Estimates from a network trained on simulations:

ML-r2SCAN+rVV10 run on Pnma SrIn2O4(001) on I-42m Ag2BaGeS4(100) (remark: this method failed a lab check) finished: interfacial work of separation = 0.84 J/m^2
ML-r2SCAN run on MgTeO4 [Pnc2] finished: E_form = -1.77 eV atom⁻¹
ML-r2SCAN with HSE06 band edges run on BaSO4 [Pnma, No. 62], K_Ba defect (remark: further charges may be stable) finished: (-1/0) acceptor level above the valence band = 1.46 eV
ML-HSE06 run on Sc2GeO5 [Pnma, No. 62] finished: optical dielectric constant = 3.96
ML-r2SCAN run on Ca2In/AlN(0001) finished: specific interfacial energy = 1.35 J/m^2
ML-r2SCAN with HSE06 band edges run on Li3TeO6 [P21/c], interstitial O (remark: further charges may be stable) finished: (0/+1) donor level above the valence band = 1.40 eV
ML-r2SCAN+rVV10 run on Ga4TeS3 [P63mc] finished: E_form = -0.65 eV atom⁻¹
ML-r2SCAN+rVV10 with HSE06 band edges run on SbSiSe [P-1], Se vacancy, in the growth that favours it most (remark: further charges may be stable) finished: defect formation enthalpy with the Fermi energy at midgap = 1.34 eV
ML-r2SCAN+rVV10 with HSE06 band edges run on monolayer Bi2Se3 on Hf(0001) (remark: this method failed a lab check) finished: n-type SBH = -0.48 eV
ML-r2SCAN+U run on U3Pu2Ac5O15 [Cc, No. 9] finished: hole effective mass = 11.8 m₀
ML-r2SCAN+rVV10 run on KFr2Sb [P4/nmm, No. 129] finished: modulus of rigidity = 5.3 GPa
ML-HSE06 run on NbCsSO6 [P312, No. 149], neutral V_O defect, O-rich finished: formation energy = 1.89 eV
ML-HSE06 run on Ga2Cu2Si3Sb4Se4 [P-4, No. 81] finished: predicted band gap Eg = 1.05 eV
ML-r2SCAN run on Bi6Be6Te5S10 [Immm, No. 71] finished: isotopically pure average lattice thermal conductivity at 300 K (r2SCAN, BTE) = 1.38 W/mK
ML-r2SCAN run on Zr3ScC3Sb [P6_3mc, No. 186], (10-10) face finished: WF = 3.56 eV
ML-r2SCAN run on Pd3Ta2S8 [I4/mmm, No. 139], pair of Pd_Ta and Ta_Pd antisite defects, charge: 0 finished: formation energy of a pair of neighbouring anti-site defects = 2.63 eV
ML-r2SCAN run on Zn2Pd5Ni [Pmmm, No. 47], pair of Pd_Ni and Ni_Pd antisite defects, charge: 0 finished: formation energy of a pair of neighbouring anti-site defects = 0.04 eV
ML-HSE06 + spin-orbit coupling run on ZnTe0.125S0.875–Ga0.0625Al0.9375P heterointerface grown on GaAs(001) (remark: this method failed a lab check) finished: VBO (ZnS0.875Te0.125 − Al0.9375Ga0.0625P) = -0.10 eV
ML-r2SCAN+rVV10 with HSE06 band edges run on rhombohedral MgCO3(10-14)/orthorhombic Sr2Ta2O7(010) interface, fit 2 finished: VBO (MgCO3 − Sr2Ta2O7) = -0.42 eV
ML-r2SCAN run on amorphous Sr50Co50 oxide (remark: a learned potential made the glass) finished: static relative permittivity = 12.9
ML-r2SCAN+D3 run on amorphous Ge15Si13As10S51Se11 (remark: a learned potential made the glass) finished: formation energy per atom = -0.35 eV atom⁻¹
ML-HSE06 + spin-orbit coupling run on Ga0.875In0.125Sb–Ga0.1875In0.8125Sb heterointerface grown on In0.3125Ga0.6875Sb(001) (remark: this method failed a lab check) finished: VBO (In0.125Ga0.875Sb − In0.8125Ga0.1875Sb) = -0.10 eV
ML-r2SCAN run on Cd3Ba3P4I2O21 [P2_1/c, No. 14] finished: hole effective mass = 10.3 m₀
ML-r2SCAN+rVV10 run on TiO2(101) [I4_1/amd]/cubic ScAuSn(110) junction (remark: this method failed a lab check) finished: interfacial work of separation = 1.47 J/m^2
ML-r2SCAN run on Cu5Ni2La5 [C2/m, No. 12] finished: plasma energy ħω_p = 2.90 eV
ML-r2SCAN with HSE06 band edges run on MoPt2Si3/Si(111), with As segregation (remark: this method failed a lab check) finished: n-type SBH = 0.47 eV
ML-r2SCAN+rVV10 with HSE06 band edges run on monolayer BiOI on PdBi2 (remark: this method failed a lab check) finished: n-type SBH = -0.48 eV
ML-r2SCAN run on Al9Zn2Y3 [Immm, No. 71] finished: predicted band gap Eg = 0.00 eV
ML-HSE06 + spin-orbit coupling run on Cd0.9375Zn0.0625Te–Cd0.5625Hg0.4375Te heterointerface grown on CdTe(001) (remark: this method failed a lab check) finished: CBO (Hg0.4375Cd0.5625Te − Zn0.0625Cd0.9375Te) = -0.55 eV
ML-r2SCAN run on Sr3Al2P4 [Pnnm], (010) surface finished: γ_surf = 0.76 J/m^2
an ML model of a learned potential run on amorphous LaGaOx (La:Ga = 63:37) finished: mass density ρm = 5.47 g cm⁻³
an ML model of the study of adsorption in HSE06+D4 (starting from r2SCAN's structures) run on NaMgSiSb2P [C2/c], (101) surface finished: HSE06-D4 adsorption energy of OH = -1.05 eV